Machine-learning estimates, not calculations

ML-r²SCAN+rVV10 predicts that Fd-3m SrPd2(110) on Fm-3m TaN(100) has a work per unit area to separate the interface into two free surfaces of 1.9 J m⁻².

ML-r²SCAN+rVV10 gives orthorhombic Ta$_5$B$_6$(010)/cubic cobalt aluminide (110) a work per unit area to separate the interface into two free surfaces of 5.1 J m⁻².

ML-r²SCAN+rVV10 gives P4mm BaTiO3(110) on I-42d CuGaSe2(110) a work per unit area to separate the interface into two free surfaces of 1.1 J m⁻².

ML-r²SCAN+rVV10 predicts that P63/mmc Hf(0001) on Fd-3m LiZn(111) has a work per unit area to separate the interface into two free surfaces of 2 J m⁻².

ML-r²SCAN+rVV10 gives L12 trinickel silicide (100)/α-Al(100) a work per unit area to separate the interface into two free surfaces of 4.9 J m⁻².

ML-r²SCAN+rVV10 predicts that α-Po(100)/cubic Co$_2$MnGa(100) has a work per unit area to separate the interface into two free surfaces of 2 J m⁻².

ML-r²SCAN+rVV10 predicts that β-Ta$_2$N(0001)/trigonal Ti$_3$O(10-10) has a work per unit area to separate the interface into two free surfaces of 4.4 J m⁻².

ML-r²SCAN+rVV10 gives chalcopyrite CaGeN$_2$(001)/spinel magnesium indium sulfide (100) a work per unit area to separate the interface into two free surfaces of 1.9 J m⁻².

ML-r²SCAN+rVV10 gives orthorhombic calcium hydride (100)/cubic calcium oxide (100) a work per unit area to separate the interface into two free surfaces of 1 J m⁻².

ML-r²SCAN+rVV10 predicts that AuCu3-type TmIn$_3$(100)/cubic cesium hexachlorostannate (100) (remark: this method failed a lab check: work of separation) has a work per unit area to separate the interface into two free surfaces of 0.3 J m⁻².

ML-r²SCAN+rVV10 predicts that P63/mmc Ti2GaC(0001) on P4/nmm CaHBr(001) (remark: this method failed a lab check: work of separation) has a work per unit area to separate the interface into two free surfaces of 0.7 J m⁻².

ML-r²SCAN+rVV10 gives corundum-type gallium oxide (0001) covered by cerium(001) (remark: this method failed a lab check: a work of adhesion's change between two substrates) a reversible work per unit area to separate the interface into two free surfaces of 2.6 J m⁻².

ML-r²SCAN+rVV10 predicts that hexagonal technetium(10-10)/CsCl-type thorium monotelluride (110) has a work per unit area to separate the interface into two free surfaces of 2.9 J m⁻².

ML-r²SCAN+rVV10 predicts that Pb(111) on Si3N4(10−10) (α-silicon nitride structure) (remark: this method failed its lab check) has a reversible work per unit area to separate the interface into two free surfaces of 1.2 J m⁻².

ML-r²SCAN+rVV10 gives cubic gallium arsenide (110)/tetragonal zinc tin arsenide (110) a work per unit area to separate the interface into two free surfaces of 1.6 J m⁻².

ML-r²SCAN+rVV10 gives cubic LaRu$_2$(111)/cubic hafnium dodecaboride (111) a work per unit area to separate the interface into two free surfaces of 5 J m⁻².

ML-r²SCAN+rVV10 predicts that orthorhombic InGaN$_2$(100) [wurtzite (11-20)]/cubic copper tantalum selenide (100) has a work per unit area to separate the interface into two free surfaces of 1.2 J m⁻².

ML-r²SCAN+rVV10 gives Cu3Au-type PaIr$_3$(111)/hexagonal Ti$_2$InN(0001) a work per unit area to separate the interface into two free surfaces of 5.1 J m⁻².

ML-r²SCAN+rVV10 gives hexagonal LaZn$_5$(10-10)/monoclinic lanthanum disilicate (001) (remark: this method failed a lab check: work of separation) a work per unit area to separate the interface into two free surfaces of 1.3 J m⁻².

ML-r²SCAN+rVV10 predicts that cubic Laves phase HfMo$_2$(100)/D03 LaMg$_3$(100) has a work per unit area to separate the interface into two free surfaces of 3.4 J m⁻².

ML-r²SCAN+rVV10 predicts that L21 Co$_2$MnSn(111)/hexagonal CaAgAs(10-10) (remark: this method failed a lab check: work of separation) has a work per unit area to separate the interface into two free surfaces of 3 J m⁻².

ML-r²SCAN+rVV10 gives cubic potassium nickel trifluoride (100)/tetragonal lithium hydroxide (001) a work per unit area to separate the interface into two free surfaces of 0.6 J m⁻².

ML-r²SCAN+rVV10 predicts that orthorhombic La$_4$O$_4$Se$_3$(100)/orthorhombic LaAsTe(001) has a work per unit area to separate the interface into two free surfaces of 0.7 J m⁻².

ML-r²SCAN+rVV10 predicts that rhombohedral antimony triiodide (01-12)/trigonal BaMg$_2$Sb$_2$(0001) has a work per unit area to separate the interface into two free surfaces of 0.5 J m⁻².